| Crystal | Symmetry | Theory | Effective mass of a hole (m*_h) [m_e] |
|---|---|---|---|
| Mg3Ti8Bi4Au6O34 | P3 | ML-DFT-r2SCAN | 3.7 |
| Si6H12CuN6O10 | P-1 | ML-r2SCAN+rVV10 | 18.6 |
| Tl2(SeH)Cl | P2_1/m | ML-r2SCAN+rVV10 | 0.49 |
| Be3TeS2 | P3m1 | ML-r2SCAN+rVV10 | 0.55 |
| Sr2MnZrS5 | P4/nbm | ML-DFT-r2SCAN | 3.3 |
| BaLiCa3TlIn2O9 | P2_1/c | ML-DFT-r2SCAN | 2.04 |
| PbSnO3 | R-3 | ML-DFT-r2SCAN | 1.14 |
| AgBe2AlTe4 | I-4 | ML-r2SCAN+rVV10 | 0.53 |
| LaSe2 | P2_1/c | ML-r2SCAN+rVV10 | 0.291 |
| TlLuBeF6 | P2_1/m | ML-DFT-r2SCAN | 4.0 |
| NaMgS2 | R-3m | ML-DFT-r2SCAN | 1.52 |
| Cs2CaIAt3 | Immm | ML-r2SCAN+rVV10 | 1.88 |